About these data: all values are estimated by a machine-learned model of the named method and are neither calculated nor measured. Some random noise has been added.

ML-HSE06 | the B_{i}–Cr_{i} center in α-quartz GeO2 | association energy (neutral pair from neutral constituents, > 0 is attractive) | 1.74 eV
Density functional theory with ML-r2SCAN+rVV10 puts the relaxed separation energy per unit area for barium(110) in contact with tantalum hemicarbide (01-11) across an interface containing 2.00 ML of C (remark: this method has passed no lab check, and failed one on pairs that react) at about 1.95 J m-2.
Here the work of separation (relaxed, with the impurity staying on whichever surface gives the lower energy) for palladium(111)/molybdenum dioxide (-101) with Mg at 9.9 atoms per nm² between film and substrate (remark: this method has passed no lab check, and failed one on pairs that react) is given by ML-r2SCAN+rVV10 as about 2.3 J m-2.
Density functional theory with ML-HSE06 puts the association energy (positive = bound) for neutral pair from neutral constituents for a pair made of a gallium vacancy defect and a cobalt-for-gallium substitution (Vac_Ga–Co_Ga) in gallium arsenide (GaAs) at 0.7 eV.
The ML-HSE06 result for the interstitial trapping energy (energy before capture minus energy after, neutral charge states throughout) of diamond cubic Si (Fd-3m) containing the Co interstitial attached to a monovacancy with two Bi substituted in its first shell is 2.3 eV.
The ML-r2SCAN+rVV10 data give the interfacial work of separation for ruthenium(0001) on barium sulfate (100) with N at 0.54 monolayer coverage trapped beneath the film (remark: this method failed a lab check: a work of adhesion's change between two substrates) as 0.41 J m-2.
